Machine-learning estimates, not calculations

4H-silicon carbide (P6₃mc, no. 186), pair made of Mg replacing Si and As replacing C
functional: ML-HSE06
remark: shallow levels aren't counted
trap depth Ec − Et (0/1+): 2.63 eV

monoclinic hafnia, pair made of Ta replacing Hf and Be replacing Hf
functional: estimated HSE06
remark: shallow levels aren't counted
trap depth Ec − Et (2-/1-): 0.63 eV